At the ML-r2SCAN+rVV10 with HSE06 band edges level, a Sb(0001)/orthorhombic perovskite-type LaGaO3(010) stack shows an electron barrier of 2.36 eV.
According to ML-r2SCAN+rVV10 with HSE06 band edges, Al3Sc(111) on TiO2(101) (rutile structure) has an electron barrier of 0.33 eV.
According to ML-r2SCAN+rVV10 with HSE06 band edges, Fe(110) on CaO(110) (rock salt structure) has an electron barrier of 1.79 eV.
According to ML-r2SCAN+rVV10 with HSE06 band edges, a Tl(0001)/lithium niobate-type LiTaO3(11−20) stack has an electron barrier of 0.88 eV.
According to ML-r2SCAN+rVV10 with HSE06 band edges, Bi(0001) on KBr(001) (rock salt structure) has an electron barrier of 2.82 eV.
At the ML-r2SCAN+rVV10 with HSE06 band edges level, AgMg(110) on Ta2O5(111) (B-type pentoxide structure) shows an electron barrier of 0.57 eV.
According to ML-r2SCAN+rVV10 with HSE06 band edges, Hf(0001) on Li2SiO3(100) (lithium metasilicate structure) has an electron barrier of 1.98 eV.
According to ML-r2SCAN+rVV10 with HSE06 band edges, a Tl(0001)/rutile-type SnO2(100) stack has an electron barrier of -0.70 eV.
According to ML-r2SCAN+rVV10 with HSE06 band edges, a CuAu(101)/wurtzite-type AlN(11−20) stack has an electron barrier of 3.21 eV.
According to ML-r2SCAN+rVV10 with HSE06 band edges, a Pd(111)/Al-terminated γ-LiAlO2-type LiAlO2(101) stack has an electron barrier of 3.74 eV.
At the ML-r2SCAN+rVV10 with HSE06 band edges level, a Pd(111)/β-NaFeO2-type MgSiN2(100) stack shows an electron barrier of 3.62 eV.
At the ML-r2SCAN+rVV10 with HSE06 band edges level, a Pb(111)/monoclinic tungsten trioxide-type WO3(001) stack shows an electron barrier of 0.28 eV.
According to ML-r2SCAN+rVV10 with HSE06 band edges, a TiAl(101)/delafossite-type CuAlO2(01−12) stack has an electron barrier of 1.68 eV.
At the ML-r2SCAN+rVV10 with HSE06 band edges level, Mo(110) on LaInO3(001) (orthorhombic perovskite structure) shows an electron barrier of 0.83 eV.
At the ML-r2SCAN+rVV10 with HSE06 band edges level, a Pt(001)/TiO2(001) (brookite type) stack shows an electron barrier of 1.12 eV.
According to ML-r2SCAN+rVV10 with HSE06 band edges, a TiN(001)/rock salt-type LiCl(110) stack has an electron barrier of 2.65 eV.
According to ML-r2SCAN+rVV10 with HSE06 band edges, a Mg(0001)/β-YF3-type YF3(111) stack has an electron barrier of 2.83 eV.
At the ML-r2SCAN+rVV10 with HSE06 band edges level, a Rh(001)/rock salt-type KCl(110) stack shows an electron barrier of 2.57 eV.
At the ML-r2SCAN+rVV10 with HSE06 band edges level, Cr(110) on HfGeO4(001) (scheelite structure) shows an electron barrier of 1.86 eV.
According to ML-r2SCAN+rVV10 with HSE06 band edges, Rh(001) on SrF2(110) (fluorite structure) has an electron barrier of 4.15 eV.
According to ML-r2SCAN+rVV10 with HSE06 band edges, a Mo(110)/C(001) (diamond type) stack has an electron barrier of 4.25 eV.
At the ML-r2SCAN+rVV10 with HSE06 band edges level, Nb(110) on ScPO4(100) (zircon structure) shows an electron barrier of 1.81 eV.
At the ML-r2SCAN+rVV10 with HSE06 band edges level, a Bi(0001)/rock salt-type MgO(110) stack shows an electron barrier of 3.68 eV.
At the ML-r2SCAN+rVV10 with HSE06 band edges level, an Ir(111)/zircon-type YPO4(100) stack shows an electron barrier of 4.24 eV.
According to ML-r2SCAN+rVV10 with HSE06 band edges, a Pt3Sn(111)/B-type pentoxide-type Nb2O5(111) stack has an electron barrier of 0.87 eV.
At the ML-r2SCAN+rVV10 with HSE06 band edges level, a K(110)/sinoite-type Si2N2O(110) stack shows an electron barrier of 3.06 eV.
At the ML-r2SCAN+rVV10 with HSE06 band edges level, a Rh(111)/BaO-terminated cubic perovskite-type BaTiO3(001) stack shows an electron barrier of 2.37 eV.
According to ML-r2SCAN+rVV10 with HSE06 band edges, a Cu(111)/X1 oxyorthosilicate-type La2SiO5(100) stack has an electron barrier of 2.85 eV.
At the ML-r2SCAN+rVV10 with HSE06 band edges level, a Cr(110)/rock salt-type MgO(110) stack shows an electron barrier of 2.53 eV.
At the ML-r2SCAN+rVV10 with HSE06 band edges level, a W(110)/rutile-type SnO2(100) stack shows an electron barrier of -0.46 eV.
According to ML-r2SCAN+rVV10 with HSE06 band edges, a Co(0001)/SiC(11−20) (4H type) stack has an electron barrier of 1.49 eV.
At the ML-r2SCAN+rVV10 with HSE06 band edges level, Nb(110) on Li3PO4(010) (lithiophosphate structure) shows an electron barrier of 3.29 eV.